ML-r²SCAN+rVV10 gives a-Se68Si22Ge10 (remark: a learned potential made the glass) a Young's modulus of 12.5 GPa.